Machine-learning estimates, not calculations

- B27-TiB (210)/β-BeO2H2 (001) junction: ML-r2SCAN+rVV10 (remark: this method failed a lab check: work of separation) work of separation per unit area 1.46 J m-2
- orthorhombic Sr3Sn2O7 (100)/sulvanite-type Cu3TaTe4 (100) junction: ML-r2SCAN+rVV10 work of separation per unit area 0.78 J m-2